| formula | symmetry | case | functional | ionization energy [eV] |
|---|---|---|---|---|
| AlNbO4 | P2/c | (010) surface | ML-DFT (r2SCAN) | 7.5 |
| orthorhombic CsMn3AuTe4 | Ima2, no. 46 | (011)-oriented surface | ML-r2SCAN+rVV10 | 4.4 |
| monoclinic MgMn2(AsO4)2·H2O | P2_1/c, no. 14 | (010)-oriented surface | ML-r2SCAN+U | 6.0 |
| orthorhombic RaSiO3 | P2_12_12_1, no. 19 | (001)-oriented surface | ML-DFT (r2SCAN) | 5.0 |